# Approximate values from a learned model for possibly hypothetical materials

Fd-3m C(111) on R-3m YOF(01-12), fit 2 | ML-r2SCAN+rVV10 with HSE06 band edges | valence offset (film less substrate): 1.5 eV
rhombohedral AgScO2(0001)/loellingite FeAs2(010) interface | ML-r2SCAN+rVV10 with HSE06 band edges | valence offset (film less substrate): 0.0 eV